Neither calculated nor measured, every value below is a machine-learned model's estimate of what the named method would find. Some random noise has been added.

For the interfacial work of separation for the Ru(0001)/lithium niobate-type LiTaO3(10-10) boundary decorated with 13.5 atoms/nm² of C (remark: not checked against measurements), the ML-estimated r2SCAN value is about 0.95 J/m².
The relaxed separation work (lower of the values for leaving the impurity on the film or on the substrate) that ML-estimated r2SCAN+rVV10 assigns to Mo(110) bonded to Na2O(111) (antifluorite structure) with F at 0.60 monolayer coverage in between (remark: this method failed a lab check: a work of adhesion's change between two substrates) is about 0.7 J/m2.
What does ML-estimated HSE06 give for the neutral binding energy (referenced to the two isolated neutral defects, positive if pairing is favoured) of the Sc interstitial and the Fe_Ti substitutional defect in adjacent positions in the rutile TiO2 lattice? about 4.1 eV.
Note that the ML-estimated HSE06 binding energy (separated minus paired, all defects neutral) for the nearest-neighbour configuration of La on the Si sublattice and interstitial F in SiGe is 1.58 eV.
The stepwise interstitial binding energy that ML-estimated HSE06 assigns to one Pt atom in an interstitial position added to the vacancy-centred C3V cluster in Ge (Fd-3m) (remark: all defects neutral) is 3.52 eV.
Note that the ML-estimated HSE06 binding energy (separated minus paired, all defects neutral) for the N_i defect with the Na_Ge substitutional defect as its nearest neighbour in SiGe is about 2.43 eV.
Here the work of separation (relaxed separated slabs minus the joined interface, per unit area, with the impurity on its preferred side) for Ag(111) in contact with ζ-Fe2N-type W2C(111) across an interface containing 6.1 C atoms per square nanometre (remark: not checked against measurements) is given by ML-estimated r2SCAN as 1.2 J/m2.
